Surrogate-model predictions

Ag(111) on an IrSi(011) (MnP structure) substrate
functional: ML-r²SCAN+rVV10
remark: this method has passed no lab check, and failed one on pairs that react
work of separation: 2.2 J/m²

Pnma NiGe(001) on Pnma Ni2Si(100)
functional: ML-r²SCAN+rVV10
work of separation: 2.94 J/m²

BaGeO3(001)/LaOS(201) stack
functional: ML-r²SCAN+rVV10
work of separation: 0.7 J/m²

Zr5Si3(10-10)/ZnSe(110) stack
functional: ML-r²SCAN+rVV10
remark: this method failed a lab check: work of separation
work of separation: 2.21 J/m²

Rh(111)/LaZn5(11-21) stack
functional: ML-r²SCAN+rVV10
work of separation: 3.77 J/m²

VB(010)/VNi3(112) stack
functional: ML-r²SCAN+rVV10
work of separation: 5.95 J/m²

NbIr(110)/hexagonal NbN(10-11) stack
functional: ML-r²SCAN+rVV10
work of separation: 4.49 J/m²

NiB(111)/YPtSb(100) stack
functional: ML-r²SCAN+rVV10
remark: this method failed a lab check: work of separation
work of separation: 2 J/m²